Estimates, from a fitted model

# ML-estimated high-frequency dielectric constant; ML-estimated bandgap [eV]; ML-estimated formation enthalpy [eV per atom]
KLi6Si3F19: 1.78, 11.11, -3.43
Nd2Se2.7S0.3: 8.0, 2.01, -2.20
VSbS5: 7.5, 1.28, -0.49
monoclinic GaNaS₂ (space group C2/c, No. 15): 4.28, 3.57, -1.18
Al₂I₃F₉: 2.91, 2.94, -2.40
ZrI4: 5.1, 2.38, -1.01
BaMnSe2: 5.7, 2.18, -1.61
Y3AlF12: 2.17, 10.61, -4.33
Br₀.₇Ge₀.₃N: 3.36, 3.72, 0.05
orthorhombic selenium hexafluoride (space group Pnma, No. 62): 1.92, 6.88, -1.62
Hg₂SrSb₂: 16.2, 0.13, -0.43
Zn9GaAs7: 12.1, 0.97, -0.30
Ba₄LuO₁₀B₃: 3.14, 5.48, -3.21
ZnEu₂O₄: 4.31, 3.34, -2.94
ZnCl2O6: 2.71, 6.94, -0.42
cubic Y₁.₈Tm₀.₂O₃ (space group Ia-3, No. 206): 3.54, 5.63, -3.94
hexagonal antimony pentafluoride (space group P6₃/mmc, No. 194): 2.03, 6.44, -2.26
CdAgCeAs₂: 14.7, 0.58, -0.74
AgSc₃I₄O₆: 4.77, 2.29, -2.17
LuTa₀.₉Sb₀.₁O₄: 4.28, 4.82, -3.44
KAlSe₂: 4.08, 3.54, -1.35
Al0.94In0.06N (space group P63mc): 4.27, 5.31, -1.53
DyOF: 3.22, 6.78, -4.22
InHf₃Ca₃N₇: 7.1, 2.35, -1.53
Nd₂MgSe₄: 6.4, 2.20, -1.94
MnGeF₆: 2.04, 5.82, -2.81
Se3Rh2: 23.1, 0.53, -0.46
DyH3: 7.0, 2.55, -0.63
SiV₄S₈: 11.3, 0.47, -1.07
LiF₀.₈Cl₀.₂: 2.14, 10.47, -2.94
CoGdO₃: 6.4, 1.27, -2.59
Al₀.₆₄In₀.₁₃C₀.₀₄₆Ga₀.₁₈₄N: 4.51, 4.13, -1.17